Predictions of a model fitted to DFT for real and hypothetical materials (not simulated directly):

[ML-HSE06 with spin–orbit coupling] junction between Si0.125Ge0.84375Sn0.03125 and Ga0.6875Al0.3125As, coherently strained to (110)-oriented GaAs (remark: this method failed a lab check): Ec(Al0.3125Ga0.6875As) - Ec(Si0.125Ge0.84375Sn0.03125) = 0.25 eV
[ML-r2SCAN+rVV10] C10H14Rh2O2Te [P-1]: mh = 7.0 m_e
[ML-DFT (r2SCAN)] Ti4Ge3SnO16 (210) [P-42m]: γ_surf = 1.18 J/m2
[ML-DFT (r2SCAN)] NbCuZnSr [Pmmm]: compression modulus = 65 GPa
[ML-r2SCAN+U] manganese metasilicate [R-3], pair of Mn_Si and Si_Mn antisite defects, charge: 0: formation energy of a close antisite pair = 2.31 eV
[ML-r2SCAN+rVV10] AgPb2BiSe4 (211) [P4/mmm]: γ_surf = 0.43 J/m2
[ML-DFT (r2SCAN)] GaAgW2O8 [C2/m]: εs = 15.8
[ML-r2SCAN+rVV10] CdO2 [Pnnm]: estimated electronic band gap = 1.36 eV
[an ML model of a dielectric-dependent hybrid with spin–orbit coupling] junction between Pb0.5Sr0.5ZrO3 and Ba0.5Ca0.5Zr0.25Hf0.75O3, coherently strained to (001)-oriented SrSnO3 (remark: this method failed a lab check): Ec(Ba0.5Ca0.5Zr0.25Hf0.75O3) - Ec(Sr0.5Pb0.5ZrO3) = 0.32 eV
[ML-r2SCAN+D4] Y5Si2Te10 [R-3m]: formation enthalpy = -1.15 eV/atom
[ML-r2SCAN+rVV10] Ni(001) on top of Ta2C(01−12) (remark: this method failed a lab check): interface separation energy = 4.39 J/m2
[ML-r2SCAN+rVV10] RbCuAu2S2 [C2/m]: mh = 0.51 m_e
[ML-DFT (r2SCAN)] VMo2Tc3Al (107) [P4/mmm]: vacuum work function = 4.69 eV
[ML-DFT (r2SCAN)] germanium titanium oxide glass (Ge0.77Ti0.23O2) (remark: a learned potential made the glass): zero-frequency dielectric constant = 7.47
[ML-r2SCAN+U] Cu2ScIO6 [P-1]: formation enthalpy = -1.37 eV/atom
[ML-r2SCAN+rVV10] Li2ZnI3Br [Pmn21]: compression modulus = 16.1 GPa
[ML-DFT (r2SCAN)] amorphous Si45Ca45B10 oxynitride with 50% N (remark: a learned potential made the glass): zero-frequency dielectric constant = 10.8
[ML-DFT (r2SCAN)] CaNbIrPdW7 [P-1] (remark: without LO-TO splitting): highest phonon wavenumber at q = 0 (without LO–TO splitting) = 271 cm⁻¹
[ML-r2SCAN+U] CoCrF6 [P-1]: formation enthalpy = -2.58 eV/atom
[ML-r2SCAN+rVV10] single-layer PtS2 supported on Zn(10-10): ideal work of separation (unrelaxed) = 0.51 J/m2
[ML-r2SCAN+rVV10] KCuTe [F-43m]: modulus of rigidity = 16.2 GPa
[ML-r2SCAN+rVV10] amorphous Sb28Sn22Se17Te33 (remark: a learned potential made the glass): E_form = -0.10 eV/atom
[an ML model of a dielectric-dependent hybrid with spin–orbit coupling] junction between Ca0.5Sr0.5ZrO3 and YLuO3, coherently strained to (001)-oriented K0.5Na0.5Ta0.5Nb0.5O3 (remark: this method failed a lab check): Ev(Sr0.5Ca0.5ZrO3) - Ev(YLuO3) = -1.00 eV
[ML-DFT (r2SCAN)] Ru6Hg2O [Fm-3m]: estimated electronic band gap = 0.00 eV
[ML-DFT (r2SCAN)] Al2RuO5 [Cmcm], at 300 K: isotopically pure lattice thermal conductivity = 12.5 W/m·K
[ML-hybrid DFT (HSE06)] LiCu6In3Hf2O12 [P-31m]: clamped-ion dielectric permittivity ε(∞) = 4.38
[ML-DFT (r2SCAN)] magnesium metaborate (100) [C2/c]: ionization potential = 6.96 eV
[ML-DFT (r2SCAN)] PdCo/a-SiO2 stack (remark: a learned potential made the glass; this method failed a lab check): effective gate work function φm,eff = 4.56 eV
[ML-hybrid DFT (HSE06)] ZnHfNb2O8 [P2], Nb antisite on the Hf site (remark: further charges may be stable): (0/1-) acceptor level above the valence band = 4.18 eV
[ML-DFT (r2SCAN)] BaCuIn2 [Cmcm]: compression modulus = 41.2 GPa
[ML-DFT (r2SCAN)] HfZr4Ta15C17 [P-1]: compression modulus = 285 GPa
[ML-DFT (r2SCAN)] MgCa2 (10-12) [P63/mmc]: vacuum work function = 2.92 eV